Estimated by a model fitted to DFT

We ran ML-r2SCAN+rVV10 on a film of cubic Ba2MgWO6 (100) on cubic perovskite RbGeI3 (100) and found that its work of separation is 0.8 J m-2.

When a film of rhombohedral Pd20Te7 (01-12) on cubic Si (100) is calculated with ML-r2SCAN+rVV10 (remark: this method failed a lab check: work of separation), the work of separation is 2.5 J m-2.

When P-6m2 WC(10-11) on Fm-3m Co2MnSi(110) is calculated with ML-r2SCAN+rVV10, the work of separation is 4.1 J m-2.

When a film of hexagonal NiSb (10-11) on pyrite-type PdAs2 (100) is calculated with ML-r2SCAN+rVV10, the work of separation is 2 J m-2.

We ran ML-r2SCAN+rVV10 on a film of hexagonal Hf (0001) on tetragonal RbAgO (101) (remark: this method failed a lab check: work of separation) and found that its work of separation is 2.7 J m-2.

We ran ML-r2SCAN+rVV10 on a film of cubic Cu3TaSe4 (110) on tetragonal Rb2HgO2 (001) and found that its work of separation is 0.2 J m-2.

When a film of orthorhombic Ru2Si (001) on tetragonal NbAs (001) is calculated with ML-r2SCAN+rVV10, the work of separation is 4.6 J m-2.

We ran ML-r2SCAN+rVV10 on a film of CrSi2-type TaGe2 (10-11) on hexagonal TaSi2 (10-11) and found that its work of separation is 4.1 J m-2.

We ran ML-r2SCAN+rVV10 on P63/mmc Ru(0001) on I4/mcm CuAl2(101) and found that its work of separation is 4.2 J m-2.

When a film of B2 ThTe (111) on body-centered cubic Mo (110) is calculated with ML-r2SCAN+rVV10, the work of separation is 2.8 J m-2.

We ran ML-r2SCAN+rVV10 on a film of cubic YPd3 (100) on cubic MgAg (100) and found that its work of separation is 3.1 J m-2.

We ran ML-r2SCAN+rVV10 on a film of cubic ScPt3 (110) on face-centered cubic Al (110) and found that its work of separation is 5.6 J m-2.